rhombohedral potassium bismuth disulfide (KBiS2) (R-3m, no. 166), at 300 K
functional: ML-r2SCAN+rVV10
median phonon scattering time for heat-carrying modes: 5.4 ps

tetragonal N1 Pt1 Ta1 Zr2 (P4/mmm, no. 123)
functional: ML-r2SCAN meta-GGA
ε″ (interband, 1.25 eV): 25.7

monoclinic Cu4 Mg2 Zn3 (C2/m, no. 12)
functional: ML-r2SCAN meta-GGA
predicted SOC-corrected band gap: 0.00 eV

LaMgAgAl (F-43m)
functional: ML-r2SCAN meta-GGA
average interband contribution to Im(ε) in the 800–2500 nm range: 20.5